Estimated by a model fitted to DFT

Ca(001)/Nb2C(0001) / ML-predicted r2SCAN+rVV10 (remark: this method has passed no lab check, and failed one on pairs that react) / work of separation 2.2 J m⁻²
rhombohedral RbDyO2(0001)/cubic AgBr(100) interface / ML-predicted r2SCAN+rVV10 / work of separation 0.4 J m⁻²